At the ML model of a dielectric-dependent hybrid+SOC level, the junction between NaTaO₃ and La₀.₅Y₀.₅ScO₃, coherently strained to (001)-oriented YScO₃ (remark: this method failed a lab check) shows a VBM of NaTaO₃ relative to La₀.₅Y₀.₅ScO₃ of -0.17 eV.
According to ML-r2SCAN with HSE06 band edges, V3Rh on 4H-SiC(000-1) (remark: this method failed a lab check) has a Φ_Bn of 1.40 eV.
At the ML-r²SCAN level, Ba3Sr9Ge16Pt8 (C2/m) shows an E_form of -0.83 eV atom⁻¹.
At the ML-HSE06+SOC level, Si0.09375Ge0.90625/MgS on InP(001) (remark: this method failed a lab check) shows a CBM of MgS relative to Si₀.₀₉₃₇₅Ge₀.₉₀₆₂₅ of 0.79 eV.
According to ML-r2SCAN with hybrid band edges, the 4H-SiC/Y₀.₉Si₀.₁O₁.₃₃N₀.₁₅ interface (remark: a learned potential made the glass; this method failed a lab check) has a conduction-edge offset (Y₀.₉Si₀.₁O₁.₃₃N₀.₁₅ relative to 4H-SiC) of 0.30 eV.
According to ML-r²SCAN, a Sn₃Zn gate on Al₂O₃ (remark: a learned potential made the glass) has a work of separation W_sep without relaxation of 0.49 J m⁻².
According to ML-r²SCAN, a (310)-oriented surface of Al₂ClF₂₅Sr₁₀ (Fd3̄m) has an IP of 6.58 eV.
At the ML-r²SCAN level, a La₃Sb gate on HfO₂ (remark: a learned potential made the glass; this method failed a lab check) shows an effective work function of 3.26 eV.
According to ML-r2SCAN on a learned potential's paths, Inᵢ diffusion in InNbO₃ (P1̄) (path: the easiest) has a migration barrier E_m of 0.46 eV.
At the ML-r²SCAN level, Zr₃In deposited on Si(100) shows an interface energy of -0.45 J m⁻².
At the ML-r²SCAN level, Ba₃P₆Si₄ (P2₁/m) shows a G of 32.4 GPa.
According to ML-r2SCAN+U, TeF4 (Fdd2) has a G of 9.0 GPa.